Predictions of a model fitted to DFT for possibly hypothetical materials:

We ran ML-r²SCAN on Ba2BiO2(NbO4) (space group Cmc21) and found that its polaron mass for electrons is 2.4 m_e.
We ran ML-r²SCAN on Mg7Y3 (space group P63mc) and found that its ε2^inter(5 eV) is 3.3.
When Mn5MoPt6 (space group Cmmm) is calculated with ML-r²SCAN, the magnetic energy difference ΔE = E_other − EFM (lowest-energy other order) is -162 meV per magnetic atom.
We ran ML-r²SCAN on K6MgBr2Cl6 (space group Fm-3m) and found that its density of states effective mass of holes is 16 m_e.